compound, symmetry, system, theory, ionization potential (IP) [eV]
SrAl2H8, C2/m, (001) surface, ML-DFT-r2SCAN, 6.43